Estimates, from a fitted model

For each compound: ML-estimated average atomic volume [Å³]; ML-estimated linear thermal expansivity [10⁻⁶/K]; ML-estimated heat of formation [eV per atom]; ML-estimated thermal conductivity k [W/mK]; ML-estimated highest phonon frequency ω_max [cm-1]
CaAgI4O12, 15.5 24 -0.68 1.0 819
As1 Cs1 S3 Zn1, 28 23 -0.86 0.76 415
Ho1 Pt1 Si2, 17.5 11 -0.99 19 399
Li1 Mn1 P1, 16.2 18 -0.72 7.1 395
LaTaGeO6, 13.2 5.6 -2.98 3.0 859
ZnIn$_{0.01}$Co$_{1.99}$O$_4$, 9.5 7.4 -1.52 10 671
Na3YbP2O8 (P-3m1), 12.4 12 -2.87 3.4 1138
CeMgIn$_{0.25}$Yb$_{0.75}$, 31 16 -0.22 2.6 197
HCu4P3O12, 11.0 10 -1.77 2.9 2001
Au1 Cs4 I6, 47 38 -1.36 0.38 133
As3 Cl18 In1, 29 30 -0.76 1.0 469
F7 H1 K2 Te1, 15.7 35 -2.41 0.70 1105
O6 Ru2 Ti1, 10.5 6.8 -1.79 11 766
Rh1 Sb1 Tb1, 21 12 -1.05 9 199
Ca2 Cd1 N2, 17.1 14 -0.68 5.1 581
As1 C1 Fe2 La1, 15.4 11 -0.53 3.3 647
Cs3 O8 Sb2 Sm1, 19.8 19 -2.22 1.3 788
K3 Nd3 O16 P4, 13.7 17 -3.15 1.7 1072
AlCdY, 22 13 -0.47 6.3 259
tetragonal Fe1 Gd2 (I4/mcm), 25 15 -0.05 4.5 170
H3 O7 Pr1 S1 Si1, 10.7 16 -2.20 1.5 2451
H2 K3 Nb4 Rb1 Se13, 27 26 -0.91 0.78 897
SrFeBO4, 12.0 9 -2.60 4.6 1318
trigonal Zn$_2$SbH$_8$C$_4$N$_2$O$_3$ (P321), 10.7 21 -0.48 1.6 3070
Ag2 Cd1 Sn1, 19.7 25 -0.04 53 134
Cs1 Pr1 Te2, 41 18 -1.63 1.2 139
O11 Sc1 Sm1 Ta2 Yb2, 12.4 6.9 -3.63 2.6 831
As4 C4 Cd1 K2, 28 27 0.34 2.2 1294
Bi6 O12 Pb1 Zn2, 15.8 12 -1.29 1.0 655
Ga1 O5 P1 Sr1, 12.5 10 -2.87 2.5 1123
Ni3 Se2 Sn2, 17.3 16 -0.35 17 258
cubic Ag1 Co3 O12 V4 (Im-3), 9.9 10 -1.98 3.0 736